Formula, Space group, System, Functional, Remark, Result
"titanium dioxide (101) [I4_1/amd] with a FeNi(101) overlayer, coincidence cell 2", -, -, ML-r²SCAN+rVV10 with HSE06 band edges, this method failed a lab check, electron barrier 0.19 eV
"InP1−xSbx (x = 0.9375)/ZnxCd1−xTe (x = 0.125) heterojunction, (110) orientation, at the in-plane lattice constant of MgTe", -, -, ML-HSE06+SOC, this method failed a lab check, electron barrier from the first layer into the second 0.55 eV
GaTaO2, #65, -, ML-r²SCAN, -, predicted band gap 0.00 eV
La3RuSn2, #25, -, ML-r²SCAN, -, shear modulus 20.7 GPa
Yb3Cd3MoF19, #161, -, ML-HSE, -, predicted band gap 2.40 eV
amorphous Ta68Zr32 oxide, -, -, ML-r²SCAN, a learned potential made the glass, static dielectric constant 20.1
(011)-oriented La7Nb3S4O30 surface, #2, -, ML-r²SCAN, -, ionization energy 7.01 eV
film of aluminum nitride (10-10) on t-ZrO2(001), -, -, ML-r²SCAN+rVV10, this method failed a lab check, work of separation 2.22 J/m²
Cs8Ca3Zn3Cl20, Pmn21, (122) surface, ML-r²SCAN, -, adsorption energy of H by r2SCAN 1.28 eV
palladium monotelluride in contact with silicon(001), -, -, ML-r²SCAN with HSE06 band edges, this method failed a lab check, electron barrier 0.62 eV
hafnium(0001)/ML platinum diselenide contact, -, -, ML-r²SCAN+rVV10 with HSE06 band edges, this method failed a lab check, electron barrier 1.34 eV
"In0.375Ga0.625As0.6875Sb0.3125/aluminum phosphide heterojunction, (001) orientation, at the in-plane lattice constant of In0.625Al0.375As", -, -, ML-HSE06+SOC, this method failed a lab check, electron barrier from the first layer into the second 0.09 eV